crystal	space group	system	functional	remark	result
K2TlAlS4	I-4	K vacancy	ML-r2SCAN+rVV10 with HSE06 band edges	further charges may be stable	transition level ε(-/0) measured from the VBM 0.72 eV
Ta3Ga2C	P4132	Ta and Ga on each other's sites, charge: 0	ML-DFT-r2SCAN	-	swap energy ΔE_swap for two nearby atoms 3.02 eV